Os (0001) on TiN (001); ML-r²SCAN+rVV10; spacing 2.28 Å
Pd(111) on WO3(001) (monoclinic tungsten trioxide structure); ML-r²SCAN+rVV10; spacing 1.82 Å
Cu(111) on SrO(001) (rock salt structure); ML-r²SCAN+rVV10; spacing 2.60 Å
V (110) on KBr (001); ML-r²SCAN+rVV10; spacing 2.59 Å
W(110) on Ta3N5(110) (pseudobrookite structure); ML-r²SCAN+rVV10; spacing 1.46 Å
Ag (001) on BeO (10−10); ML-r²SCAN+rVV10; spacing 2.58 Å
CuPd (110) on Li3PO4 (010); ML-r²SCAN+rVV10; spacing 2.34 Å
Na (110) on tetragonal zirconia-structured ZrO2 (001); ML-r²SCAN+rVV10; spacing 1.68 Å
Au (001) on MoO3 (100); ML-r²SCAN+rVV10; spacing 2.25 Å
Hf(0001) on Sb2O3(100) (valentinite structure); ML-r²SCAN+rVV10; spacing 1.96 Å
Zn (0001) on C49-structured TiSi2 (001); ML-r²SCAN+rVV10; spacing 2.03 Å
K(110) on Zr-ended CaZrO3(010) (orthorhombic perovskite structure); ML-r²SCAN+rVV10; spacing 2.12 Å
Rh(001) on TiAl-ended Ti3AlN(111) (antiperovskite structure); ML-r²SCAN+rVV10; spacing 1.80 Å
K (110) on VSi-terminated V3Si (001); ML-r²SCAN+rVV10; spacing 2.74 Å
Ag (001) on GaPO4 (01−12); ML-r²SCAN+rVV10; spacing 1.89 Å
Ca(111) on VB(111) (CrB structure); ML-r²SCAN+rVV10; spacing 2.20 Å